ML estimates for materials that may not exist.

[ML-HSE06 hybrid DFT] CuInSiS4 in I-4, #82, Sn_In (remark: further charges may be stable): (-/0) acceptor level below the conduction band = 0.83 eV